Predictions of a model fitted to DFT for possibly hypothetical materials (not simulated directly):

We ran ML-r2SCAN+rVV10 with HSE06 band edges on cubic Co2MnSi(111)/hexagonal AlN(10-10) (remark: this method failed a lab check) and found that its n-type SBH is 2.8 eV.
When R-3m Pt2Te3(0001) on Fm-3m CaF2(111) is calculated with ML-r2SCAN+rVV10 with HSE06 band edges (remark: this method failed a lab check), the n-type SBH is 4.4 eV.
We ran ML-r2SCAN+rVV10 with HSE06 band edges on orthorhombic Pd2B(110)/cubic GaP(110) (remark: this method failed a lab check) and found that its n-type SBH is 1.4 eV.
When rhombohedral Bi3Se4(0001)/cubic ZnS(111)A, coincidence cell 3 is calculated with ML-r2SCAN+rVV10 with HSE06 band edges (remark: this method failed a lab check), the n-type SBH is 2.2 eV.
We ran ML-r2SCAN+rVV10 with HSE06 band edges on trigonal HfTe2(0001)/rhombohedral B6As(10-11) (remark: this method failed a lab check) and found that its n-type SBH is 1.2 eV.
When P6/mmm TaB2(10-11) on Pnnm FeP2(001) is calculated with ML-r2SCAN+rVV10 with HSE06 band edges (remark: this method failed a lab check), the n-type SBH is 0.7 eV.
We ran ML-r2SCAN+rVV10 with HSE06 band edges on hexagonal AuSn(10-10)/rhombohedral NaBiO3(0001) (remark: this method failed a lab check) and found that its n-type SBH is -0.6 eV.
When Fd-3m Pd13Te3(100) on F-43m ZnTe(100) is calculated with ML-r2SCAN+rVV10 with HSE06 band edges (remark: this method failed a lab check), the n-type SBH is 1.5 eV.
When hexagonal LaZn5(0001)/tetragonal Ca4Sb2O(001) is calculated with ML-r2SCAN+rVV10 with HSE06 band edges (remark: this method failed a lab check), the n-type SBH is 0.4 eV.
When I41/amd Mo2N(001) on P-31m BaSb2O6(10-12) is calculated with ML-r2SCAN+rVV10 with HSE06 band edges (remark: this method failed a lab check), the n-type SBH is 0.6 eV.
We ran ML-r2SCAN+rVV10 with HSE06 band edges on hexagonal WN(0001)/rhombohedral InF3(10-14), coincidence cell 2 (remark: this method failed a lab check) and found that its n-type SBH is 0.9 eV.
When cubic Ir(110)/perovskite CaSnO3(001) is calculated with ML-r2SCAN+rVV10 with HSE06 band edges (remark: this method failed a lab check), the n-type SBH is 1.2 eV.
We ran ML-r2SCAN+rVV10 with HSE06 band edges on cubic TiN(100)/orthorhombic Sr2Sn(001) (remark: this method failed a lab check) and found that its n-type SBH is 0.5 eV.
We ran ML-r2SCAN+rVV10 with HSE06 band edges on tetragonal TiAl(101)/monoclinic HfO2(11-1) (remark: this method failed a lab check) and found that its n-type SBH is 1.4 eV.
When fcc Pd(100)/rhombohedral Bi2Se3(0001) is calculated with ML-r2SCAN+rVV10 with HSE06 band edges (remark: this method failed a lab check), the n-type SBH is -0.5 eV.
When Cmcm ZrSi2(001) on Ia-3 La2O3(110) is calculated with ML-r2SCAN+rVV10 with HSE06 band edges (remark: this method failed a lab check), the n-type SBH is 1.5 eV.
We ran ML-r2SCAN+rVV10 with HSE06 band edges on rutile RuO2(100)/Ruddlesden-Popper Ca3Ti2O7(100) (remark: this method failed a lab check) and found that its n-type SBH is 1.9 eV.
We ran ML-r2SCAN+rVV10 with HSE06 band edges on monoclinic Pd5B2(100)/zircon-type ZrSiO4(110) (remark: this method failed a lab check) and found that its n-type SBH is 1.8 eV.
When fcc Au(111)/monoclinic ScTaO4(110) is calculated with ML-r2SCAN+rVV10 with HSE06 band edges (remark: this method failed a lab check), the n-type SBH is 2.6 eV.
We ran ML-r2SCAN+rVV10 with HSE06 band edges on tetragonal Zr5Te4(110)/SiO2(101) (P41212) (remark: this method failed a lab check) and found that its n-type SBH is 2.4 eV.
We ran ML-r2SCAN+rVV10 with HSE06 band edges on trigonal TiTe2(0001)/trigonal CaMg2As2(10-11) (remark: this method failed a lab check) and found that its n-type SBH is 1.8 eV.
We ran ML-r2SCAN+rVV10 with HSE06 band edges on I4/mcm Mo2B(211) on F-43m ScNiBi(110) (remark: this method failed a lab check) and found that its n-type SBH is 0.2 eV.
When fcc Pd(111)/rhombohedral La4Ti3O12(0001) is calculated with ML-r2SCAN+rVV10 with HSE06 band edges (remark: this method failed a lab check), the n-type SBH is 1.5 eV.
We ran ML-r2SCAN+rVV10 with HSE06 band edges on hexagonal Dy(10-11)/tetragonal CuInSe2(110) (remark: this method failed a lab check; 4f levels left out) and found that its n-type SBH is -0.2 eV.